According to ML-HSE06 with spin–orbit coupling, In0.75Al0.25P/Al0.0625Ga0.9375As on ZnSe(001) (remark: this method failed a lab check) has a conduction band offset E$_{c}$(Al$_{0.0625}$Ga$_{0.9375}$As) − E$_{c}$(In$_{0.75}$Al$_{0.25}$P) of -0.15 eV.

At the ML-r2SCAN+rVV10 with HSE06 band edges level, RuAl(110) on SnO2(100) (rutile structure) shows a Schottky barrier to the conduction band of -0.36 eV.

At the ML model of the study of a defect (r2SCAN, against HSE06's band edges) level, a $\mathrm{Ga_{i}}$ center in cubic calcium tin oxide (Ca$_{6}$Sn$_{2}$O) [Fm$\bar{3}$m] (remark: further charges may be stable) shows a defect formation energy at mid-gap under the most favorable growth conditions of 3.08 eV.

According to ML-r2SCAN+rVV10, the Ag(111)/Ta-terminated TaB$_{2}$(0001) interface (remark: this method failed a lab check) has a W$_{sep}$ of 3.29 J m⁻².

According to ML-r2SCAN, Na2CoSnSe4 [I-42m] has a formation enthalpy of -0.76 eV per atom.

According to ML-vdW-DF3-opt2, cubic CoK$_{8}$P$_{8}$Pt$_{3}$ [P$\bar{4}$3m] has a formation enthalpy of -0.49 eV per atom.

At the ML-r2SCAN+rVV10 level, the fcc Pt(110)/monoclinic Pd$_{5}$B$_{2}$(201) interface, lattice match 3 (remark: this method failed a lab check) shows a W$_{sep}$ of 3.93 J m⁻².

According to ML-r2SCAN, monoclinic Ga$_{2}$MoO$_{11}$Pb$_{2}$S(001) surface [C2/c] has an E$_{surf}$ of 0.46 J m⁻².

According to ML-DD-RSH-CAM, a $\mathrm{As_{i}}$ center in orthorhombic As$_{2}$Ca$_{2}$O$_{7}$ [Imma] (remark: further charges may be stable) has a (0/1−) thermodynamic transition level above the valence band edge of 4.83 eV.

According to ML-r2SCAN+rVV10, tetragonal magnesium beryllium tin arsenide (MgBeSn$_{2}$As$_{4}$) [I$\bar{4}$] has an incompressibility of 62 GPa.

According to an ML model of a dielectric-dependent hybrid with spin–orbit coupling, BiScO$_{3}$/LaLuO$_{3}$ grown on LaScO$_{3}$(001) (remark: this method failed a lab check) has a conduction band offset E$_{c}$(LaLuO$_{3}$) − E$_{c}$(BiScO$_{3}$) of 2.82 eV.

According to ML-r2SCAN, Tl2Cr2SnS6 [P-31m] has a conduction-band effective mass of 0.64 m_0.

At the ML-r2SCAN+rVV10 level, rhombohedral AsIrS [R3m] (T/K = 300) shows a monoisotopic lattice thermal conductivity of 54 W/(m K).

At the ML-r2SCAN level, a-SiO$_{2}$/(Ga,Th)O$_{x}$/a-HfO$_{2}$ (Ga:Th = 50:50 in the interlayer) (remark: a learned potential made the glass; this method failed a lab check; the HfO2 is largely crystalline) shows a ΔV$_{th}$ of -0.144 V.

According to ML-r2SCAN+rVV10, monoclinic calcium mercury chloride (CaHg$_{2}$Cl$_{6}$) [C2/m] has a hole eff. mass of 2.23 m_0.

According to ML-r2SCAN, the (001) facet of tetragonal Ni$_{9}$Al$_{2}$Sn intermetallic [P4/mmm] has a WF of 4.51 eV.